According to ML-r²SCAN, ordered K0.625Na0.25Li0.125Si (space group P2_1) (temperature: 300) has a Tr(κL)/3 of the isotopically pure material at room temperature (BTE, r2SCAN functional) of 0.41 W m-1 K-1.
According to ML-r²SCAN+U, SrAl2O4 (space group Imma) (at 300 K) has a phonon thermal conductivity of the isotopically pure crystal of 6.3 W m-1 K-1.